Surrogate-model predictions

We ran estimated r2SCAN+rVV10 on the Gd2BiO2 (101) [I4/mmm]/AgGaTe2 (101) [I-42d] interface (remark: this method failed a lab check: work of separation) and found that its work of separation is 0.83 J m-2.
We ran estimated r2SCAN+rVV10 on the HoS (100) [Fm-3m]/HfW2 (110) [Fd-3m] interface and found that its work of separation is 2.55 J m-2.